Machine-learning estimates for materials that may not exist (not calculations)

When AlGaN2(110) [Pmc2_1] [wurtzite (10-10)]/CdS(10-10) [P6_3mc] is calculated with ML-r²SCAN+rVV10 with HSE06 band edges, the valence band discontinuity ΔEv (positive if higher in AlGaN2) is -0.59 eV.

When Fm-3m SrS(100) on P63/mmc K3Sb(10-11), fit 2 is calculated with ML-r²SCAN+rVV10 with HSE06 band edges, the valence band discontinuity ΔEv (positive if higher in SrS) is -2.13 eV.

When SiO2(101) [P4_12_12]/TiO2(101) [I4_1/amd] is calculated with ML-r²SCAN+rVV10 with HSE06 band edges, the valence band discontinuity ΔEv (positive if higher in SiO2) is -0.57 eV.

We ran ML-r²SCAN+rVV10 with HSE06 band edges on ZnPdF6(12-32) [R-3]/Si(100) [Fd-3m], coincidence cell 2 and found that its valence band discontinuity ΔEv (positive if higher in ZnPdF6) is -2.78 eV.

We ran ML-r²SCAN+rVV10 with HSE06 band edges on P31c Si3N4(10-10) on P21/m ZrS3(001) and found that its valence band discontinuity ΔEv (positive if higher in Si3N4) is 0.55 eV.

When Fm-3m BaS(100) on R-3m RbErO2(10-14) is calculated with ML-r²SCAN+rVV10 with HSE06 band edges (remark: 4f levels left out), the valence band discontinuity ΔEv (positive if higher in BaS) is 0.57 eV.

When GaN(110) [F-43m]/In2Ge2O7(010) [C2/m] is calculated with ML-r²SCAN+rVV10 with HSE06 band edges, the valence band discontinuity ΔEv (positive if higher in GaN) is 1.86 eV.

We ran ML-r²SCAN+rVV10 with HSE06 band edges on R3m MoS2(0001) on P63/m Si3N4(0001), fit 2 and found that its valence band discontinuity ΔEv (positive if higher in MoS2) is 0.02 eV.